Machine-learning estimates, not calculations

Formula, Functional, Remark, W_sep [J/m^2]
Pnnm Zr2Se(100) on Cmcm TiSi2(021), ML-r2SCAN+rVV10, -, 2.34
F-43m BeTe(110)/I4/mmm Bi₂O₂Se(112), ML-r2SCAN+rVV10, -, 0.56
Pm-3m ScRh₃(110)/Pnma Cr₃C₂(001), ML-r2SCAN+rVV10, -, 4.99
P6₃/mmc Ti(0001)/R-3 Ba₂BiSbO₆(0001), ML-r2SCAN+rVV10, this method failed a lab check: work of separation, 3.15
Pm-3m TbHg(111) on I4/mmm Y2BiO2(101), ML-r2SCAN+rVV10, -, 1.88
P-3m1 TiTe₂(0001)/Immm RbO(011), ML-r2SCAN+rVV10, this method failed a lab check: work of separation, 0.37
Fm-3m ZrO2(110) on P63mc CdSe(11-20), ML-r2SCAN+rVV10, -, 0.6
Fm-3m LiH(100) on P-4m2 Ga2AsP(001) [zincblende (100)], ML-r2SCAN+rVV10, -, 0.66
I4/mmm La2BiO2(103) on Pm-3m MgAu(111), ML-r2SCAN+rVV10, -, 1.26
P4/mmm TaRu(110)/I4/m Ti₄O₅(001), ML-r2SCAN+rVV10, -, 3.04
I4/mmm ZrH₂(101)/P6₃/mmc Er(10-10), ML-r2SCAN+rVV10, -, 2.31
I4₁md TaP(101)/P-3m1 Sm₂O₂S(01-11), ML-r2SCAN+rVV10, this method failed a lab check: work of separation, 1.4
I4/mmm TiGa3(001) on F-43m CdS(110), ML-r2SCAN+rVV10, this method failed a lab check: work of separation, 1.41
Fm-3m VH₂(110)/P4₂/mnm MoO₂(001), ML-r2SCAN+rVV10, -, 2.46
Au(001)/rock salt-type TiC(110) stack, ML-r2SCAN+rVV10, "this method has passed no lab check, and failed one on pairs that react", 2.86
Pb(111)/Sr-terminated orthorhombic perovskite-type SrHfO₃(010) stack, ML-r2SCAN+rVV10, this method failed a lab check: a work of adhesion's change between two substrates, 0.57